Surrogate-model predictions (not first-principles results)

With ML-r2SCAN+rVV10, we obtain for amorphous Sr82Sc18 oxynitride with 43% N (remark: a learned potential made the glass) a gravimetric density of 4.14 g cm⁻³. With ML-r2SCAN, we obtain for melt-quenched amorphous B-Ni-Co (48 at.% Ni and 3 at.% Co, balance B) (remark: a learned potential made the glass) a gravimetric density of 7.14 g cm⁻³. Calculations on melt-quenched amorphous strontium silicon oxide (Sr$_{0.81}$Si$_{0.19}$O$_{1.19}$) with ML-r2SCAN+rVV10 (remark: a learned potential made the glass) yield a gravimetric density of 4.26 g cm⁻³. With ML-r2SCAN+rVV10, we obtain for amorphous Si72Hf28 oxide (remark: a learned potential made the glass) a gravimetric density of 3.90 g cm⁻³. Calculations on amorphous Zr17Te83 with ML-r2SCAN+rVV10 (remark: a learned potential made the glass) yield a gravimetric density of 5.53 g cm⁻³. With ML-r2SCAN+rVV10, we obtain for amorphous W91Zr9 oxide (remark: a learned potential made the glass) a gravimetric density of 5.35 g cm⁻³. With ML-r2SCAN+rVV10, we obtain for melt-quenched amorphous hafnium aluminum silicon zirconium oxide (Al/(Hf+Al+Si+Zr) = 0.28, Si/(Hf+Al+Si+Zr) = 0.06, Zr/(Hf+Al+Si+Zr) = 0.05) (remark: a learned potential made the glass) a gravimetric density of 7.46 g cm⁻³. Calculations on melt-quenched amorphous niobium aluminum lanthanum silicon oxide (Al/(Nb+Al+La+Si) = 0.29, La/(Nb+Al+La+Si) = 0.12, Si/(Nb+Al+La+Si) = 0.12) with ML-r2SCAN+rVV10 (remark: a learned potential made the glass) yield a gravimetric density of 4.22 g cm⁻³. Calculations on melt-quenched amorphous titanium lutetium hafnium oxide (Lu/(Ti+Lu+Hf) = 0.34, Hf/(Ti+Lu+Hf) = 0.18) with ML-r2SCAN+rVV10 (remark: a learned potential made the glass) yield a gravimetric density of 6.92 g cm⁻³. Calculations on amorphous Ga78Zr13Si9 oxide with ML-r2SCAN+rVV10 (remark: a learned potential made the glass) yield a gravimetric density of 4.94 g cm⁻³. With ML-r2SCAN+rVV10, we obtain for melt-quenched amorphous Se-In-Si-As (18 at.% In, 4 at.% Si and 3 at.% As, balance Se) (remark: a learned potential made the glass) a gravimetric density of 4.76 g cm⁻³. With ML-r2SCAN+rVV10, we obtain for melt-quenched amorphous Se-Ge-Sb (36 at.% Ge and 19 at.% Sb, balance Se) (remark: a learned potential made the glass) a gravimetric density of 5.04 g cm⁻³.